Predictions of a model fitted to DFT:

[ML-r2SCAN+rVV10] BiF3 (P213), temperature: 300: directionally averaged lattice thermal conductivity κ_l at 300 K for a monoisotopic composition (Peierls–Boltzmann equation, r2SCAN) = 1.1 W/(m·K)
[ML-r2SCAN+rVV10] monoclinic AgTi2PS10(110) slab (C2/c, monoclinic), from the bulk band edges: ionization potential = 5.8 eV